# Output of a DFT surrogate (not first-principles results)

At the ML-r²SCAN+rVV10 level, CoSi(100) grown on KAgO(101) (remark: this method failed a lab check) shows a work of separation of 1.16 J/m².
According to ML-r²SCAN+rVV10, Pbcn Rh2O3(100) on Fd-3m Si(110) (remark: this method failed a lab check) has a work of separation of 3.46 J/m².
At the ML-r²SCAN+rVV10 level, P41212 SiO2(101) on Pm-3m BaZrO3(100) (remark: this method failed a lab check) shows a work of separation of 2.12 J/m².
At the ML-r²SCAN+rVV10 level, AlGaAs2(112) [zincblende (110)] grown on BeTe(110), fit 3 (remark: this method failed a lab check) shows a work of separation of 1.46 J/m².
At the ML-r²SCAN+rVV10 level, Au(100) grown on NbSb2(20-1) (remark: this method failed a lab check) shows a work of separation of 1.85 J/m².
According to ML-r²SCAN+rVV10, Zn(0001) grown on MgF2(100) (remark: this method failed a lab check) has a work of separation of 0.27 J/m².
At the ML-r²SCAN+rVV10 level, YP(100) grown on rhombohedral Al2O3(0001) (remark: this method failed a lab check) shows a work of separation of 1.36 J/m².
At the ML-r²SCAN+rVV10 level, AlN(0001)A grown on CaPtO3(010), fit 2 (remark: this method failed a lab check) shows a work of separation of 4.03 J/m².
According to ML-r²SCAN+rVV10, Pt5Se4(001) grown on AlSb(110) (remark: this method failed a lab check) has a work of separation of 1.02 J/m².
At the ML-r²SCAN+rVV10 level, hexagonal NbN(10-10) grown on PtSi(101) (remark: this method failed a lab check) shows a work of separation of 1.91 J/m².
According to ML-r²SCAN+rVV10, CaP(10-10) grown on IrO2(110) (remark: this method failed a lab check) has a work of separation of 2.98 J/m².
According to ML-r²SCAN+rVV10, Pm-3m KMgF3(110) on P-6m2 InSe(0001) (remark: this method failed a lab check) has a work of separation of 0.24 J/m².